Rough figures, taken from calculations and perturbed at random

α-Al₂O₃ (R3̄c), Be on the Al site (Be(Al))
functional: approximate HSE06 hybrid DFT
acceptor level (-1/0) above Ev: 1.04 eV

monoclinic HfO2 (P21/c), Nb on Hf's site next to Sn on Hf's site
functional: approximate HSE06 hybrid DFT
binding energy for Nb(Hf)⁻¹ + Sn(Hf)⁻² -> (Nb(Hf)-Sn(Hf))⁻³ (positive if bound): -0.3 eV